Estimates, from a fitted model

Table. ML-estimated band gap [electron volts].
CuIn$_{0.81}$Ga$_{0.19}$Se$_2$ | 1.1
BaLi$_2$Sn$_{0.95}$Ge$_{0.05}$S$_4$ [I-42m] | 3.1
NdGa$_3$As$_2$Se$_9$ | 1.8
Al$_{0.8}$In$_{0.2}$As | 2.2
Cs2RuO3 [P21/m] | 0.9
Mg$_2$PbI$_4$ | 2.4
In$_{0.38}$Ga$_{1.62}$HgSe$_4$ | 1.9
CaWGe$_2$O$_8$ | 4.1
CaCd$_{1.98}$Ba$_{0.02}$As$_2$ [P-3m1] | 0.9
PbS$_{0.05}$O$_{0.95}$ | 2.1
Zn$_5$SiAg$_2$Se$_7$S | 2.2
Li$_8$BiO$_6$ | 3.5
NaCs1.94K0.06InCl6 | 4.8
SiMgS$_3$ | 4.1
BaAg$_2$SnO$_4$ | 2.1
Ba$_{0.4}$Sr$_{0.6}$SiAs$_2$ | 1.3
SrNd$_2$ZnO$_5$ | 4.5
LiCaAsO4 | 5.5
Cs$_2$BiSn$_9$Se$_9$ | 1.0
RbCeGeSe$_4$ | 2.1
Ga$_{1.9}$Cu$_{0.09}$S$_{2.91}$ | 2.6
Sr$_3$Fe$_2$Co$_2$S$_2$O$_5$ | 1.5
Cd$_3$As$_{1.75}$P$_{0.25}$ [P4$_2$/nmc] | 0.13
Ba2YTa0.85Nb0.15O6 | 4.2
Tb$_4$Al$_{0.05}$Ga$_{0.95}$SbS$_9$ | 2.2
GaP0.83As0.17 | 2.1
Y$_2$NiO$_4$ | 3.4
Li2In2Sn0.05Ge0.95Se6 | 2.3
Ag$_2$CdGeTe$_4$ | 0.73
La$_{0.3}$Bi$_{0.7}$RhO$_3$ | 1.0
ZnNiSnS$_4$ | 1.4
FeP4NO10 [P6222] | 3.6